# ML estimates for materials that may not exist

Ag2RbSbCl6 in R3 was studied in ML-r2SCAN+rVV10, where its mean electron effective mass equals 1.43 electron masses.

Within ML-r2SCAN+U, NiGd2Ca2O8 in Pmm2 is found to have a mean electron effective mass of 3.5 electron masses.

Within ML-r²SCAN, Sr2ZnGe2OSe6 in P-421m is found to have a mean electron effective mass of 0.275 electron masses.

Ge3SSe2 in Cmc21 was studied in ML-r2SCAN+rVV10, where its mean electron effective mass equals 0.42 electron masses.

Within ML-r2SCAN+rVV10, CuAl3PN5 in P2/c is found to have a mean electron effective mass of 0.58 electron masses.

VScTe2O8 in P21/c was studied in ML-r2SCAN+rVV10, where its mean electron effective mass equals 3.6 electron masses.

Within ML-HSE06 with spin-orbit coupling where it matters, over all directions, CaPbHgO4 in P2/m (carriers: electrons) is found to have a mean electron effective mass of 0.35 electron masses.

Within ML-r2SCAN+rVV10, Rb2NaZn2H5C4O14 in P21/c is found to have a mean electron effective mass of 0.63 electron masses.

C11H16As4S in P-1 was studied in ML-r2SCAN+rVV10, where its mean electron effective mass equals 2.53 electron masses.

Be3LaP3 in P63/mmc was studied in ML-r²SCAN, where its mean electron effective mass equals 0.40 electron masses.

C8H4MnO4 in P-1 was studied in ML-r2SCAN+rVV10, where its mean electron effective mass equals 6.6 electron masses.

CeAg2Tl2Te4 in R-3m was studied in ML-r2SCAN+rVV10, where its mean electron effective mass equals 23.0 electron masses.

Within ML-r²SCAN, K3TmSi2O7 in P63/mcm is found to have a mean electron effective mass of 0.55 electron masses.

Within ML-r2SCAN, without spin-orbit coupling, over all directions, AlB7F24 in P43212 is found to have a mean electron effective mass of 0.89 electron masses.

Within ML-r2SCAN+rVV10, C6H6MgFO2 in Pnma is found to have a mean electron effective mass of 4.8 electron masses.

Within ML-r2SCAN+rVV10, Si16H10AgF6P4O2Sb in P-1 is found to have a mean electron effective mass of 1.42 electron masses.